ML estimates for real and hypothetical materials (not calculations).

a-Si20.8Zn13.5Al4.2O61.5 by ML-r2SCAN (remark: a learned potential made the glass) -> static dielectric constant 6.6
Zr3Mo/SiO2 by ML-r2SCAN (remark: a learned potential made the glass; this method failed a lab check) -> WF_eff 3.6 eV
C16H20NiO10 in P-1, #2 by ML-r2SCAN+rVV10 -> electron band mass 8 mₑ
ZrCuSe in R3m, #160, (11-23) slab by ML-r2SCAN -> γ_surf 0.7 J m-2
TlCa2Mo2ReO12 in I41/a, N on O's site by ML-r2SCAN with HSE06 band edges (remark: further charges may be stable) -> acceptor ionization energy (0/-) 1.3 eV
c-BN (110) contacted by VPt2 by ML-r2SCAN with HSE06 band edges (remark: this method failed a lab check) -> barrier height Φ_Bn 3.2 eV
PtZrO4 in Cmmm, (131) surface by ML-r2SCAN -> IP 6.1 eV
NaSrCrF6 in P312, #149 by ML-r2SCAN+U -> hole mass 42 mₑ